According to ML-HSE06 with spin–orbit coupling, GaSb/In0.4375Al0.5625As0.5625Sb0.4375 on InAs(001) (remark: this method failed a lab check) has a valence band offset ΔEv (positive if lower in In0.4375Al0.5625As0.5625Sb0.4375) of 0.55 eV.

At the ML-HSE06 with spin–orbit coupling level, the junction between CdS0.0625Se0.9375 and InAs0.125P0.875 (substrate: GaSb(001)) (remark: this method failed a lab check) shows a valence band offset ΔEv (positive if lower in InAs0.125P0.875) of -0.56 eV.

According to ML-HSE06 with spin–orbit coupling, In0.6875Al0.0625Ga0.25P/Si0.4375Ge0.46875Sn0.09375 on Ge(110) (remark: this method failed a lab check) has a valence band offset ΔEv (positive if lower in Si0.4375Ge0.46875Sn0.09375) of -0.73 eV.

According to ML-HSE06 with spin–orbit coupling, the junction between In0.6875Al0.3125As and GaSb (substrate: InP(001)) (remark: this method failed a lab check) has a valence band offset ΔEv (positive if lower in GaSb) of -0.97 eV.

According to ML-HSE06 with spin–orbit coupling, the junction between In0.3125Al0.375Ga0.3125N and In0.25Al0.75N (substrate: GaN(0001)) (remark: this method failed a lab check) has a valence band offset ΔEv (positive if lower in In0.25Al0.75N) of 0.27 eV.

According to ML-HSE06 with spin–orbit coupling, the junction between In0.8125Ga0.1875P and GaP0.8125Sb0.1875 (substrate: GaAs(001)) (remark: this method failed a lab check) has a valence band offset ΔEv (positive if lower in GaP0.8125Sb0.1875) of -0.35 eV.

At the ML-HSE06 with spin–orbit coupling level, the junction between In0.75Ga0.25As and In0.8125Al0.1875As (substrate: In0.25Al0.75As(001)) (remark: this method failed a lab check) shows a valence band offset ΔEv (positive if lower in In0.8125Al0.1875As) of 0.08 eV.

According to ML-HSE06 with spin–orbit coupling, the junction between InP0.6875Sb0.3125 and Al0.5625Ga0.4375As0.875P0.125 (substrate: In0.875Ga0.125P(001)) (remark: this method failed a lab check) has a valence band offset ΔEv (positive if lower in Al0.5625Ga0.4375As0.875P0.125) of 0.60 eV.

At the ML-HSE06 with spin–orbit coupling level, the junction between GaAs0.625Sb0.375 and In0.3125Al0.5Ga0.1875As0.25P0.75 (substrate: In0.375Al0.625P(001)) (remark: this method failed a lab check) shows a valence band offset ΔEv (positive if lower in In0.3125Al0.5Ga0.1875As0.25P0.75) of 1.18 eV.

At the ML-HSE06 with spin–orbit coupling level, GaAs0.5625P0.4375/In0.6875Al0.125Ga0.1875P on GaAs0.8125Sb0.1875(001) (remark: this method failed a lab check) shows a valence band offset ΔEv (positive if lower in In0.6875Al0.125Ga0.1875P) of 0.46 eV.

At the ML-HSE06 with spin–orbit coupling level, the junction between Al0.1875Ga0.8125As0.25P0.75 and GaAs0.5P0.5 (substrate: GaAs(001)) (remark: this method failed a lab check) shows a valence band offset ΔEv (positive if lower in GaAs0.5P0.5) of -0.17 eV.

At the ML-HSE06 with spin–orbit coupling level, Si0.84375Ge0.15625/ZnSe0.5Te0.5 on GaAs(001) (remark: this method failed a lab check) shows a valence band offset ΔEv (positive if lower in ZnSe0.5Te0.5) of 0.20 eV.